Surrogate-model predictions

Task: estimate the ML-predicted HSE06 result for a substitutional palladium impurity adjacent to interstitial vanadium in diamond cubic elemental silicon [Fd$\bar{3}$m].
Answer: binding energy (positive if they attract) (Pd_Si(-1) + vanadium_i(+1) → Pd_Si–vanadium_i(0)) 1.47 eV

Task: estimate the estimated HSE06 result for titanium replacing gallium adjacent to interstitial hydrogen in wurtzite gallium mononitride [P6$_3$mc].
Answer: binding energy (positive if they attract) (Ti_Ga(+1) + H_i(-1) → Ti_Ga–H_i(0)) 1.3 eV

Task: estimate the ML-estimated HSE06 result for Te on O's site next to interstitial H in HfO2 [Pca21].
Answer: binding energy (positive if they attract) (Fermi level at mid-gap) 0.36 eV

Q: What does estimated HSE06 give for gold replacing silicon adjacent to sulfur replacing carbon in 3C-carborundum?
A: The binding energy (positive if they attract) (Au_Si(-2) + S_C(+2) → Au_Si–S_C(0)) is 2.8 eV.

Q: What does estimated HSE06 give for chlorine replacing oxygen adjacent to strontium replacing aluminum in theta-aluminum(III) oxide?
A: The binding energy (positive if they attract) (Cl_O(+1) + Sr_Al(-1) → Cl_O–Sr_Al(0)) is 1.09 eV.

Task: estimate the estimated HSE06 result for silver replacing silicon adjacent to calcium replacing silicon in quartz (silicon(IV) oxide) [P3$_2$21].
Answer: binding energy (positive if they attract) (Fermi level at mid-gap) -0.24 eV

Task: estimate the ML-predicted HSE06 result for interstitial chromium adjacent to interstitial chromium in ZB gallium monoarsenide.
Answer: binding energy (positive if they attract) (Fermi level at the conduction band's bottom) 0.84 eV